# Values estimated by a neural network for real and hypothetical materials

When WNi2Rh3(201) (Pnma) is calculated with ML-RPBE, the O adsorption energy (RPBE) is -0.53 eV.